Task: estimate the ML-DFT (r2SCAN) result for the W3NbTa2 (010) surface (space group Cmmm).
Answer: surface energy 3.03 J/m²